Predictions of a model fitted to DFT for materials that may not exist:

formula, symmetry, theory, E-modulus [GPa]
Mg8NiRuPt4, C2/m, ML-DFT (r2SCAN), 117
Yb6CSe5, "C2/m, #12", ML-DFT (r2SCAN), 109
Ba2CuTe6Pd9Rh, "P63/mmc, #194", ML-r2SCAN+rVV10, 70
SnGeAs2Se5, "P-3m1, #164", ML-r2SCAN+rVV10, 62
Am4SiO2, Cmcm, ML-DFT (r2SCAN), 94
ordered SnTe0.5Se0.5, "Pmc21, #26", ML-r2SCAN+D4, 40.5
ZrPtIn5, "P4/mmm, #123", ML-DFT (r2SCAN), 68
SrFe(RuO3)2, P-1, ML-r2SCAN+U, 127
U2Ru3Ga, P4/mmm, ML-DFT (r2SCAN), 130
La3ScSb2, Immm, ML-DFT (r2SCAN), 73
LaZrZn3In3Pt4, "P6/mmm, #191", ML-DFT (r2SCAN), 102
FeCoPd2Si2, "P-4m2, #115", ML-DFT (r2SCAN), 158